Learned estimates of DFT results for possibly hypothetical materials (not first-principles results).

We ran ML-r2SCAN with HSE06's shift on amorphous C45Al40P15 oxide (remark: a learned potential made the glass; this method failed a lab check) and found that its estimated Tauc band gap is 6.64 eV. When the (151) surface of Nb10Ni7 (C2/m) is calculated with an ML model of the study of adsorption in HSE06+D4 (starting from r2SCAN's structures), the ΔE_ads of H (HSE06-D4) is -1.27 eV. We ran ML-r2SCAN+rVV10 on ZnGa2Se4 (P21/m) and found that its bulk modulus is 36.6 GPa. We ran ML-r2SCAN on an isolated Cu solute atom in Zr (P6/mmm, no. 191) and found that its solution energy relative to the elemental solute is 0.56 eV. We ran ML-r2SCAN on Sr5U2Zn5Pt16 (I4/mmm) and found that its estimated bandgap energy is 0.00 eV. When an isolated Mn solute atom in Pd is calculated with ML-r2SCAN, the solution energy relative to the elemental solute is -1.64 eV. We ran ML-r2SCAN on AgPSe4Zn (I-4, no. 82) and found that its effective mass (holes) is 1.02 m_e. When ordered AlAs0.5P0.5 (P-4m2, no. 115) is calculated with ML-r2SCAN, the ε_elec from r2SCAN is 7.76. We ran ML-r2SCAN on B3Ca4N6Na (R-3m, no. 166) (at a temperature of 300 K) and found that its isotopically pure κph is 4.1 W/mK. When a (110) slab of FeGa2Mn (I4/mmm, no. 139) is calculated with ML-r2SCAN, the work function φ is 4.38 eV. We ran ML-r2SCAN+rVV10 on Ta6V3O2S3 (P21/m) and found that its formation energy from the elements is -1.14 eV/atom. When ordered Ga0.5In0.5Te (Pm, no. 6) is calculated with ML-r2SCAN+rVV10, the formation energy from the elements is -0.39 eV/atom.